Values estimated by a neural network for real and hypothetical materials (not simulated directly):

With ML-r2SCAN+rVV10, we obtain for BL ThSe2I2 (remark: this method failed a lab check) a work of adhesion of 0.209 J m⁻². Calculations on BL TaOBr2 with ML-r2SCAN+rVV10 (remark: this method failed a lab check) yield a work of adhesion of 0.234 J m⁻².